Rough figures, taken from calculations and perturbed at random.

Entry for Znᵢ migration in β-silicon nitride (P6₃/m, q = 0): approximate HSE migration energy barrier along the [0 0 1] direction = 0.5 eV.
The approximate r²SCAN unrelaxed work of adhesion for largely disordered Ca3Nb on amorphous Al2O3 with 4.5 O/nm² between them (remark: a learned potential made the glass) is about 3.3 J m⁻².
The short answer is that the approximate HSE valence band step from In₀.₅Ga₀.₅As to In₀.₅Al₀.₅As for the interface of In0.5Al0.5As on In0.5Ga0.5As(001) is -0.37 eV.
The approximate r²SCAN number for the Em (3D, upper bound) of Nᵢ migration in anatase titanium dioxide (I4₁/amd, q = -1) is about 2.3 eV.
Approximate HSE puts the E_mig for 3D diffusion for Alᵢ migration in ordered zinc-blende SiGe (F4̄3m, q = +1) (remark: At the highest saddle the closed shell isn't the lowest electronic state; If the spin changes on the way, to 2 unpaired electrons, the barrier in r2SCAN could be as low as 1.22 eV) at 1.7 eV.
Approximate r²SCAN lowest obtained energy ΔE_min at 4.8 Å defect spacing and charge +2, measured from the closest-pair configuration for Sn on In's site next to Te on As's site in CuAu-I ordered InGaAs2 (P-4m2, an ordered alloy): -0.07 eV.
Result for C on Si's site next to Zr on Si's site in α-quartz SiO2 (P3221), approximate r²SCAN level, (0/-) acceptor level above the valence band: 5.7 eV.
Modelling a W(110) coating on ZnF₂(110) (rutile structure) (remark: this method failed a lab check: a work of adhesion's change between two substrates) with approximate r²SCAN+rVV10, one finds that the work of separation is about 0.95 J m⁻².
Within the approximate r²SCAN+rVV10 approximation, the rigid work of separation for 1L MoSe₂ in contact with W(111) takes the value about 1.90 J m⁻².
The entry for Ge on Si's site next to a vacancy of N in β-Si3N4 (P63/m) records the approximate PBE0 (3+/+) transition level above the valence band as 0.8 eV.
Using approximate HSE, we find that the energy of the highest-lying transition state in which the impurity atom moves for diffusion of Ga-site Mg via Ga vacancies in β-gallium oxide (C2/m, q = -4) (remark: The guest and the vacancy have formal charges of one sign, so they may repel, and be kept together only by the definition) is 1.69 eV.
The approximate HSE number for the metastable (+/0) donor level above the valence band of the Hf_Y–F_O center in cubic yttrium oxide is about 4.8 eV.
